These calculated values have been blurred a little, so none is exact

With approximate HSE06, we obtain for hafnium in place of one yttrium atom beside aluminum at an yttrium site in bixbyite Y2O3 a complex binding energy, Al_Y(0) + Hf_Y(+1) → Al_Y–Hf_Y(+1) of 0.25 eV.
Calculations on substitutional Si on the C site paired with one C atom in an interstitial position at nearest-neighbour distance in 4H-SiC with approximate HSE06 yield a binding energy (positive if they attract) (Si_C(0) + C_i(0) → Si_C–C_i(0)) of 1.15 eV.
Calculations on Ca on Al's site next to a vacancy of Al in α-Al2O3 with approximate HSE06 (remark: Ca_Al–v_Al can rearrange into a lower defect; v_Al can rearrange into a lower defect) yield a binding energy of the complex formed via Ca_Al(-1) + v_Al(-2) → Ca_Al–v_Al(-3) of 0.21 eV.
With approximate HSE06, we obtain for the H_i defect next to one La atom in place of a host Sr atom in tetragonal SrTiO3 (remark: sensitive to the host's soft mode; the perfect host can distort, which the reference lacks) a binding energy (positive if they attract) (between neutral defects) of 0.53 eV.
With approximate HSE06, we obtain for a N interstitial beside an Y_Al substitution in wurtzite AlN a binding energy for Y_Al(+1) + N_i(+2) → Y_Al–N_i(+3) of 0.01 eV.
Calculations on one F atom in place of a host O atom adjacent to an empty O lattice site in monoclinic HfO2 [P21/c] with approximate HSE06 yield an association energy for F_O(0) + v_O(-2) → F_O–v_O(-2) of 0.98 eV.
Calculations on F at a site normally held by N immediately neighbouring In on the Ga sublattice in wurtzite GaN [P63mc] with approximate HSE06 yield a binding energy with pair and constituents neutral of 0.78 eV.
Calculations on B on C's site next to Ge on C's site in diamond (C) with approximate HSE06 yield a charge-conserving binding energy for B_C(-1) + Ge_C(0) + h⁺ → B_C–Ge_C(0) of 0.48 eV.
Calculations on a hafnium atom occupying a silicon site next to an extra, interstitial oxygen atom in alpha-quartz SiO2 [P3221] with approximate HSE06 yield a binding energy of the pair in charge state +2 of 1.55 eV.
Calculations on Ti substituting for Hf beside N substituting for O in zircon-type HfSiO4 with approximate HSE06 yield a charge-neutral pair binding energy of 0.46 eV.
With approximate HSE06, we obtain for the 1NN complex of an extra C atom between lattice sites with the C interstitial in diamond cubic Si [Fd-3m] an equilibrium binding energy at the valence band's top of 2.26 eV.
With approximate HSE06, we obtain for a missing Ge atom paired with an extra, interstitial O atom in germanium a defect-pair binding energy for v_Ge(0) + O_i(0) → v_Ge–O_i(0) of 1.23 eV.